Approximate values from a learned model:

| Crystal | Space group | Case | Theory | Heat-carrier mean free path (median) [nm] |
|---|---|---|---|---|
| ZrTa(PO4)3 | R3c, #161 | for T = 300 K | ML-DFT-r2SCAN | 2.1 |
| ScRuPuO6 | C2/c, #15 | for T = 300 K | ML-r2SCAN+U | 46 |